Surrogate-model predictions

monoclinic HfO2, Co atom at an interstitial site beside S on the O site by ML-predicted HSE06 → fixed-charge binding energy (q = +2) 0.35 eV